1. BaPtAl2Ge [P-3m1]: ML-r2SCAN plasma frequency 3.90 eV
2. (01-13) Zr4ON surface [P-3m1]: ML-r2SCAN work function 3.43 eV
3. Cu2Nb2O7 [C2/c]: ML-r2SCAN mean linear thermal expansion at 300 K 2.4 ppm/K
4. Rh7IrAl8 [Pm-3m]: ML-r2SCAN plasma frequency 4.48 eV
5. Eu2BN2Cl [R-3m], at 300 K: ML-r2SCAN isotopically pure lattice thermal conductivity 4.9 W/(m K)
6. Rb2AsTe2 [C2/m], temperature: 300: ML-r²SCAN+rVV10 mean lattice thermal conductivity with one isotope of each element at 300 K by the Boltzmann equation in r2SCAN 0.41 W/(m K)
7. amorphous Zn62B16Ge16Sn6 oxide: ML-r2SCAN (remark: a learned potential made the glass) static dielectric constant 10.9
8. Zn3Cr3Po2TeF15 [P1]: ML-r²SCAN+U (remark: without LO-TO splitting) top optical phonon 521 cm⁻¹
9. Ca–N glass (74 at.% Ca and 26 at.% N, 2.577 g/cc): ML-r²SCAN+rVV10 (remark: a learned potential made the glass) formation energy -0.42 eV/atom
10. NaFe(SO4)2 [C2/m], (131) surface: ML-r²SCAN+rVV10 ionization potential 7.76 eV
11. monolayer InSe on Rh(110): ML-r²SCAN+rVV10 with HSE06 band edges (remark: this method failed a lab check) electron barrier 0.70 eV
12. P-31m SrSb2O6(11-20) on Fd-3m Ge(111): ML-r²SCAN+rVV10 (remark: this method failed a lab check) work of separation 1.83 J/m²
13. La-Si-O-N glass (cation ratio La:Si = 66:34, N/(N+O) = 0.57): ML-r2SCAN (remark: a learned potential made the glass) static dielectric constant 23.5
14. Ca3Ge [Pm-3m]: ML-r2SCAN resistivity at 300 K 72 μΩ cm
15. Y3Sb2Te [Cc]: ML-r2SCAN energy of formation -1.44 eV per atom
16. SiAgGeAs3 [Cmcm]: ML-r²SCAN+rVV10 predicted band gap 0.00 eV